Estimates for ideal, clean interfaces

Formula  Theory  Remark  Ideal work of separation [J/m²]
Fd-3m TiW(110) [bcc (110)] on Pnma La2TiO5(001)  ML-predicted r²SCAN+rVV10  this method failed a lab check: work of separation  2.33
P63/mmc BN(0001) on P-3m1 SnSe2(0001)  ML-predicted r²SCAN+rVV10  -  0.29
C2/c CaGa4O7(110) on R3m Sb2TeSe2(0001)  ML-predicted r²SCAN+rVV10  -  0.44
LaCu2(10-10) (P6/mmm)/Bi2Te3(0001) (R-3m)  ML-predicted r²SCAN+rVV10  this method failed a lab check: work of separation  2.03
Pt(100) (Fm-3m)/Cu(110) (Fm-3m)  ML-predicted r²SCAN+rVV10  -  3.95
Fm-3m CoSi2(110) on P42/mnm ZnF2(110)  ML-predicted r²SCAN+rVV10  this method failed a lab check: work of separation  0.9
P63/mmc PtSn(10-10) on Pnma FeB(210)  ML-predicted r²SCAN+rVV10  -  1.88
Zr(0001) (P6_3/mmc)/HfN(100) (Fm-3m)  ML-predicted r²SCAN+rVV10  -  3.1
Fm-3m HfB12(110) on Fd-3m Ca2Nb2O7(110)  ML-predicted r²SCAN+rVV10  this method failed a lab check: work of separation  1.7
NbTe4(110) (P4/mcc)/Zr3AlN(010) (Cmcm)  ML-predicted r²SCAN+rVV10  -  3
Sr2SnS4(100) (Ama2)/CuAlS2(110) (I-42d)  ML-predicted r²SCAN+rVV10  -  0.8
Al(001) on MgO(110) (rock salt structure)  ML-predicted r²SCAN+rVV10  this method failed a lab check: a work of adhesion's change between two substrates  1.68
GeO2(110) (P4_2/mnm)/SrHBr(001) (P4/nmm)  ML-predicted r²SCAN+rVV10  -  0.33
AuSn(10-11) (P6_3/mmc)/VB(010) (Cmcm)  ML-predicted r²SCAN+rVV10  -  3.15
ScSi(010) (Cmcm)/HfO2(110) (Fm-3m)  ML-predicted r²SCAN+rVV10  this method failed a lab check: work of separation  2.15
CoAl(110) (Pm-3m)/TiS3(001) (P2_1/m)  ML-predicted r²SCAN+rVV10  this method failed a lab check: work of separation  1.46